C2H4FrO5As in P21/c by ML-r²SCAN+rVV10 -> DOS effective mass m_d* of the conduction band 1.37 m_e
orthorhombic Sr3H5F in Cmcm, orthorhombic by ML-r²SCAN shifted to the HSE06 gap -> absorption threshold for vertical transitions at α = 1 μm⁻¹ 4.07 eV
tetragonal intermetallic Pd5CdCu in P4/mmm, tetragonal by ML-r²SCAN -> ε″ (interband, 0.75 eV) 38.4
monoclinic calcium tin titanium sulfide (CaSnTi2S7) in C2, monoclinic by ML-r²SCAN -> wavenumber of the highest-lying longitudinal polar phonon 429 1/cm